Machine-learning estimates for real and hypothetical materials.

With ML-r²SCAN+rVV10, we obtain for Rh(111) on a LiYF4(101) substrate (remark: this method failed a lab check) a work of interfacial separation per unit area of 0.54 J m-2.
Calculations on Ba(110) on a Ta-terminated tungsten carbide-structured TaN(10−11) substrate with ML-r²SCAN+rVV10 (remark: this method failed a lab check) yield a work of interfacial separation per unit area of 1.88 J m-2.